Learned estimates of DFT results for real and hypothetical materials:

ML-r²SCAN predicts that Mg2PdCu in No. 123 has an incompressibility of 89 GPa.

ML-r2SCAN+rVV10 predicts that NbCoTe5 in Cmcm has an incompressibility of 36.6 GPa.

ML-r²SCAN predicts that BiZrNbO6 in No. 163 has an incompressibility of 144 GPa.

ML-GGA-PBEsol predicts that Hf4AuSi4 in C2/m has an incompressibility of 166 GPa.